| Crystal | Symmetry | Functional | Highest plasma frequency [eV] |
|---|---|---|---|
| BaCa2Zn9 | R-3m | ML-r2SCAN meta-GGA | 4.77 |